Machine-learning estimates, not calculations

tetragonal Cu2HgSiTe4(001) on top of cubic BaSnO3(100) by estimated r2SCAN+rVV10 -> work of separation 0.92 J/m²
orthorhombic Ti6Ge5(110) on top of tetragonal VNi3(101) by estimated r2SCAN+rVV10 -> work of separation 4.42 J/m²
Al(111)/C(110) (diamond type) by estimated r2SCAN+rVV10 (remark: this method failed its lab check) -> work of separation 3.53 J/m²
orthorhombic TiSi(110) on top of tetragonal MoSi2(101) by estimated r2SCAN+rVV10 -> work of separation 2.99 J/m²
TaN(10-11) [P-6m2] on top of trigonal Si3N4(10-10) by estimated r2SCAN+rVV10 (remark: this method failed a lab check: work of separation) -> work of separation 3.6 J/m²
orthorhombic VB(010) on top of hexagonal YGa2(10-11) by estimated r2SCAN+rVV10 -> work of separation 3.18 J/m²
Pm-3m PdCu3(110) on P-6m2 ZrTe(10-10) by estimated r2SCAN+rVV10 -> work of separation 1.67 J/m²
fcc Ag(100) on top of CsCl-type NdCd(111) by estimated r2SCAN+rVV10 -> work of separation 2.03 J/m²